Machine-learning estimates, not calculations

YCu₅(0001)/BaAg₅(0001) junction by surrogate r2SCAN+rVV10 => work of interfacial separation 2.52 J/m2
Pd₃B(001)/YRh₂(110) junction by surrogate r2SCAN+rVV10 => work of interfacial separation 3.68 J/m2